Predictions of a model fitted to DFT (not simulated directly)

[ML-r²SCAN+rVV10] CsBaBi [P4/nmm]: conduction-band effective mass = 0.217 mₑ
[ML-r²SCAN+rVV10 with HSE06 band edges] orthorhombic PtGeSe(010)/orthorhombic OsP₂(101) heterointerface: VBM of PtGeSe relative to OsP₂ = -0.11 eV
[ML-r²SCAN+rVV10] LaAl2In2 [C2/m], (40-1) surface: surface energy γ = 0.86 J/m²
[ML-r²SCAN] TiMg₂Mn [F4̄3m]: shear modulus of elasticity = 35.4 GPa
[ML-r²SCAN] Mg₃Zn₂CoNi₃ [Cm]: formation enthalpy = -0.10 eV atom⁻¹
[ML-r²SCAN+rVV10 with HSE06 band edges] zinc-blende ZnTe(100)/monoclinic TaON(100) heterointerface: VBM of ZnTe relative to TaON = 2.59 eV
[ML-r²SCAN] Pd₅CuHg₃(001) slab [C2/m]: r²SCAN adsorption energy of C = 3.42 eV
[ML-r²SCAN and HSE06] Y₂NiO₄ [Cmce]: high-frequency dielectric constant ε∞ = 4.25
[an ML model of a dielectric-dependent hybrid with spin–orbit coupling] junction between β-Al₁.₂₅In₀.₂₅Ga₀.₅O₃ and β-AlInₓGa₁₋ₓO₃ (x = 0.25), (2̄01) orientation, at the in-plane lattice constant of β-Al₁.₂₅In₀.₅Ga₀.₂₅O₃ (remark: this method failed a lab check): CBM of β-AlIn₀.₂₅Ga₀.₇₅O₃ relative to β-Al₁.₂₅In₀.₂₅Ga₀.₅O₃ = -0.13 eV
[ML-r²SCAN] Mo₃Ir in contact with ZrO₂ (remark: a learned potential made the glass): work of adhesion Wad for rigid separation = 3.03 J/m²
[ML-r²SCAN, quasi-harmonic to first order] Zn4Al6O13 [I-43m]: mean linear thermal expansion coefficient at room temperature from r2SCAN = 1.9 ppm/K
[ML-r²SCAN+rVV10, averaged at 300 K] Nb₂WO₈ [P1]: ⟨mh*⟩ = 3.7 mₑ
[ML-r²SCAN with HSE06 band edges] Zr₂Si/diamond(111) interface (remark: this method failed a lab check): φBn = 4.05 eV
[ML-r²SCAN] CaVSiO₄ [Pnma]: shear modulus of elasticity = 62 GPa
[ML-r²SCAN] Zn₄O₃S [R3m]: αV/3 at room temperature = 4.8 ppm/K
[ML-HSE06 on a learned potential's paths] Si₃CCl₈ [P1̄], vacancy-mediated Cl self-diffusion, ion charge: -1, path: the easiest: E_mig = 0.59 eV
[ML-r²SCAN with HSE06 band edges] ErAu₂/Si(110) interface, with interfacial W (remark: this method failed a lab check; 4f levels left out): φBn = 0.53 eV
[ML-r²SCAN+rVV10] a-Hf₀.₅₁Si₀.₄₉O₀.₉₄N₀.₇₁ (remark: a learned potential made the glass): gravimetric density = 6.60 g/cm³
[ML-HSE] PbTi₂O₆ [P3̄1m]: predicted electronic band gap = 2.42 eV
[ML-r²SCAN] body-centered cubic W, Ca at infinite dilution: enthalpy of dissolution of the solute from its elemental form = 3.91 eV
[ML-r²SCAN] NiSi₂/InAlAs₂(110) interface: interface energy per unit area = 0.97 J/m²
[ML-GGA-PBEsol] DyPtAu(101̄0) slab [P6̄2m]: work function Φ = 3.91 eV
[ML-r²SCAN] a-Si₀.₆₆Ta₀.₁₉Al₀.₁₅O₁.₃₉N₀.₄₂ (remark: a learned potential made the glass): predicted electronic gap counting tail states = 2.70 eV
[an ML model of the study of adsorption in HSE06+D4 (starting from r²SCAN's structures)] Sr₄Ti₃N₄(0001) slab [P3̄m1]: E_ads of CO (HSE06+D4) = -1.33 eV
[ML-r²SCAN] Rb3NiO2 [P41212], (001) surface: ionization potential (IP) = 1.35 eV
[ML-r²SCAN and r²SCAN+rVV10] Na₂YSbTe₄ [P2/m]: εs = 34.7
[ML-r²SCAN with HSE06 band edges] LaSi₂/β-Ga₂O₃(100) interface (remark: this method failed a lab check): φBn = 0.05 eV
[ML-r²SCAN] CrCoNi₄Sn₄Ru₁₂Rh₂ [P4̄2m]: formation enthalpy = 0.02 eV atom⁻¹
[ML-r²SCAN+rVV10] SrMnO₃(101) slab [Pnma]: surface energy γ = 1.35 J/m²
[ML-r²SCAN] a-SiO₂/a-HfO₂ interface with RaO_x interlayer (remark: a learned potential made the glass; this method failed a lab check; the HfO2 is largely crystalline): Vth change = -1.120 V
[ML-HSE06 with spin–orbit coupling] Zn0.5625Mg0.4375Se/Ge on InP(001) (remark: this method failed a lab check): VBM of Zn₀.₅₆₂₅Mg₀.₄₃₇₅Se relative to Ge = -1.86 eV
[ML-HSE] As₄Se₃S₃(101̄) slab [P2₁/m], from the bulk band edges: ionization potential (IP) = 5.63 eV